Cs2HfO3Se3Y2 (No. 15)
functional: ML-r2SCAN+rVV10 shifted to the HSE06 gap
long-wavelength index of refraction: 2.12

AgGdS2SeSr (No. 63)
functional: ML-r2SCAN shifted to the HSE06 gap
long-wavelength index of refraction: 2.45

C10H16Cl4Po (No. 15)
functional: ML-r2SCAN+rVV10 shifted to the HSE06 gap
long-wavelength index of refraction: 1.84

MnGa2O4 (manganese gallium oxide) (No. 12)
functional: ML-r2SCAN+U shifted to the HSE06 gap
long-wavelength index of refraction: 1.88

Sr3GeO (R3m)
functional: ML-r2SCAN+rVV10 shifted to the HSE06 gap
long-wavelength index of refraction: 3.39

NSSbTh2 (No. 119)
functional: ML-r2SCAN shifted to the HSE06 gap
long-wavelength index of refraction: 3.50

CrCsMnO6 (No. 12)
functional: ML-r2SCAN shifted to the HSE06 gap
long-wavelength index of refraction: 2.11

Ba8In6O17 (No. 12)
functional: ML-r2SCAN shifted to the HSE06 gap
long-wavelength index of refraction: 2.00

Br6CoLi4Ru (No. 5)
functional: ML-r2SCAN+U shifted to the HSE06 gap
long-wavelength index of refraction: 2.01

FeLaN2 (No. 152)
functional: ML-r2SCAN shifted to the HSE06 gap
long-wavelength index of refraction: 2.95

Dy9In3Si4Sn2N16 (P21)
functional: ML-r2SCAN shifted to the HSE06 gap
long-wavelength index of refraction: 2.75

cubic perovskite barium zirconium trisulfide
functional: ML-r2SCAN+rVV10 shifted to the HSE06 gap
long-wavelength index of refraction: 2.86

KN2Ta (No. 166)
functional: ML-r2SCAN shifted to the HSE06 gap
long-wavelength index of refraction: 2.74

BaScBiO4 (C2)
functional: ML-r2SCAN shifted to the HSE06 gap
long-wavelength index of refraction: 2.08

Cd2F9H3Pb (No. 164)
functional: ML-r2SCAN shifted to the HSE06 gap
long-wavelength index of refraction: 1.543

YF3 (yttrium(III) fluoride) (No. 12)
functional: ML-r2SCAN+rVV10 shifted to the HSE06 gap
long-wavelength index of refraction: 1.537

Na(NH3)At (P21)
functional: ML-r2SCAN shifted to the HSE06 gap with spin–orbit coupling
long-wavelength index of refraction: 1.80

Br10Cs4Sr3 (No. 139)
functional: ML-r2SCAN+rVV10 shifted to the HSE06 gap
long-wavelength index of refraction: 1.66

Na3O3PS (No. 8)
functional: ML-r2SCAN shifted to the HSE06 gap
long-wavelength index of refraction: 1.65

Fr2H6KMn (No. 164)
functional: ML-r2SCAN shifted to the HSE06 gap
long-wavelength index of refraction: 1.72

Cl6InKZr (No. 163)
functional: ML-r2SCAN+rVV10 shifted to the HSE06 gap
long-wavelength index of refraction: 1.86

BaCaB4O8 (Imm2)
functional: ML-r2SCAN shifted to the HSE06 gap
long-wavelength index of refraction: 1.67

KRb7Sr8Bi4As4 (P21)
functional: ML-r2SCAN shifted to the HSE06 gap with spin–orbit coupling
long-wavelength index of refraction: 2.75

AsNa2Tl (No. 11)
functional: ML-r2SCAN+rVV10 shifted to the HSE06 gap
long-wavelength index of refraction: 3.81